Surrogate-model predictions

{"compound": "lithium niobate (11−20) (lithium niobate structure)–Al₃Sc(111) interface", "method": "ML-estimated r2SCAN+rVV10", "remark": "this method failed a lab check: a work of adhesion's change between two substrates", "interface separation energy [J m⁻²]": 1.5}
{"compound": "Ibam SiSe2(010) on F-43m InAs(100)", "method": "ML-estimated r2SCAN+rVV10", "work of separation per unit area [J m⁻²]": 0.4}
{"compound": "tetragonal tin monoxide (001)/tetragonal barium molybdate (001)", "method": "ML-estimated r2SCAN+rVV10", "work of separation per unit area [J m⁻²]": 0.4}
{"compound": "cubic LaPb₃(110)/hexagonal LaZn₅(0001)", "method": "ML-estimated r2SCAN+rVV10", "work of separation per unit area [J m⁻²]": 1.9}
{"compound": "hexagonal chromium aluminum carbide (10-10)/hexagonal Y₅Ge₃(10-10)", "method": "ML-estimated r2SCAN+rVV10", "work of separation per unit area [J m⁻²]": 2.1}
{"compound": "P63/mmc Ru(0001) on R-3m B13C2(0001)", "method": "ML-estimated r2SCAN+rVV10", "work of separation per unit area [J m⁻²]": 3.9}
{"compound": "cubic thorium mononitride (100)/B2 NdZn(111)", "method": "ML-estimated r2SCAN+rVV10", "work of separation per unit area [J m⁻²]": 1.9}
{"compound": "monoclinic Cu₆Sn₅(110)/tetragonal yttrium disilicide (001)", "method": "ML-estimated r2SCAN+rVV10", "work of separation per unit area [J m⁻²]": 2.1}
{"compound": "F-43m GaN(100) on P42/mnm GeO2(100)", "method": "ML-estimated r2SCAN+rVV10", "work of separation per unit area [J m⁻²]": 3}
{"compound": "tungsten disilicide (001) (molybdenum disilicide structure)–aluminum(111) interface", "method": "ML-estimated r2SCAN+rVV10", "remark": "this method has passed no lab check, and failed one on pairs that react", "interface separation energy [J m⁻²]": 2.5}
{"compound": "tetragonal TiGa₃(112)/cubic zirconia(110)", "method": "ML-estimated r2SCAN+rVV10", "remark": "this method failed a lab check: work of separation", "work of separation per unit area [J m⁻²]": 1.6}
{"compound": "trigonal tantalum hemicarbide (0001)/cubic Laves phase YRh₂(111)", "method": "ML-estimated r2SCAN+rVV10", "work of separation per unit area [J m⁻²]": 4}